Surrogate-model predictions

Task: estimate the ML-estimated r²SCAN+rVV10 result for a LaMg₃(110)/TaB₂(10-11) junction.
Answer: ideal work of separation 2.56 J/m²